Machine-learning estimates, not calculations

Q: What does ML-estimated r2SCAN give for interstitial bromine diffusion in rhombohedral yttrium oxyfluoride (q=+1)?
A: The migration barrier is 1.28 eV.